Thanks — so C4MoSi3 has an ML-estimated elastic constant C11 of 548 GPa, right?